However they are worded, all statements below give machine-learned estimates of the named method's results, not calculations or measurements. Some random noise has been added.

Evaluating the pair stabilization energy (energy saved by combining two neutral defects into a neutral complex) for the first-neighbour pair formed by the Nb_B substitutional defect and the B monovacancy in BAs (F-43m) with ML-estimated HSE06 gives about 2.7 eV.
System: Pd occupying one Al site and substitutional Ba on the Al site side by side in θ-Al2O3; functional: ML-estimated HSE06; neutral complex binding energy: 0.33 eV.
Within ML-estimated r2SCAN, the bulk-to-interface transfer energy (dopant energy at the best interface site minus that in the semiconductor) for the B interstitial at the amorphous Si0.9Ge0.1O2/Si(001) interface (remark: an idealized interface; a learned potential made the glass) comes to -2.2 eV.
The ML-estimated r2SCAN prediction for the segregation energy (best interface site versus semiconductor bulk, negative values favour pile-up) of Y (hcp) on Ge(111) with interstitial S at the interface (remark: an idealized interface) is -4.7 eV.
With ML-estimated HSE06, the total neutral-cluster binding energy for a vacancy decorated with one Ga and three N on adjacent substitutional sites in germanium is about 5.3 eV.
Turning to ReSi on Si(111) with interstitial Li at the interface (remark: an idealized interface), the ML-estimated r2SCAN segregation energy (best interface site versus semiconductor bulk, negative values favour pile-up) amounts to -0.03 eV.
Here the pairing energy (isolated neutral defects minus neutral pair, positive if bound) for a single F interstitial adjacent to substitutional Ba on the Y site in Y2O3 (Ia-3) is given by ML-estimated HSE06 as about 0.42 eV.
The ML-estimated HSE06 pair binding energy (energy of the isolated neutral defects minus that of the neutral pair) for a complex of interstitial Na and Sn on the Ce sublattice at nearest-neighbour separation in fluorite CeO2 is 0.7 eV.
The ML-estimated r2SCAN interface segregation energy for a single vanadium interstitial at the interface between Er and Si(001) (remark: an idealized interface) is -2.2 eV.
Our ML-estimated HSE06 estimate of the defect-pair binding energy (all species neutral, positive for attraction) for vanadium at an interstitial site captured by a single O vacancy in SiO2 is about 3.0 eV.
This section concerns the defect in germanium made by adding interstitial B to a monovacancy with four Se substituted in its first shell (remark: all defects neutral), whose incremental interstitial binding energy in ML-estimated HSE06 is 1.4 eV.
Using ML-estimated HSE06, we find that the neutral-pair binding energy (positive when the pair is more stable than its separate neutral parts) for the nearest-neighbour configuration of an extra Al atom between lattice sites and a single P atom replacing O in GeO2 (P42/mnm) is 2.0 eV.
The interstitial trapping energy (energy before capture minus energy after, neutral charge states throughout) for the defect in silicon made by adding interstitial C to the dopant-decorated vacancy Sb4V, according to ML-estimated HSE06, is about 1.2 eV.
For the Ru/Si(111) heterointerface hosting substitutional Bi (remark: an idealized interface), the segregation energy (dopant energy at the best interface site minus that inside the semiconductor) at the ML-estimated r2SCAN level of theory is about -0.78 eV.
Method: ML-estimated HSE06; property: binding energy; structure: the 1NN complex of a single O interstitial with Fe at an interstitial site in germanium (remark: all defects neutral); value: 0.3 eV.
